At the ML-r2SCAN meta-GGA level, Au alloyed with O (T = 450 K) shows a grain-boundary segregation free energy ΔG_seg of -0.4 eV.
According to ML-r2SCAN meta-GGA, Ta alloyed with Sn (T = 900 K) has a grain-boundary segregation free energy ΔG_seg of -0.4 eV.
At the ML-r2SCAN meta-GGA level, Ru alloyed with Te (T = 650 K) shows a grain-boundary segregation free energy ΔG_seg of -1.0 eV.
According to ML-r2SCAN meta-GGA, Pt alloyed with Sr (T = 550 K) has a grain-boundary segregation free energy ΔG_seg of -1.5 eV.